Machine-learning estimates for materials that may not exist (not calculations).

ML-r2SCAN+rVV10 predicts that glassy Sn37Zr12Te30S21 (remark: a learned potential made the glass) has an energy of formation from the elements of -0.38 eV atom⁻¹.